These calculated values have been blurred a little, so none is exact

{"formula": "baddeleyite-type HfO2", "case": "Mg_Hf-N_O complex", "xc": "approximate HSE06", "remark": "the host may rearrange around Mg_Hf–N_O(+5); Mg_Hf–N_O(+5) may not be converged; Mg_Hf–N_O(+3) has rearranged away from the named sites", "ε(+5/+3) measured down from the conduction band edge [eV]": 4.96}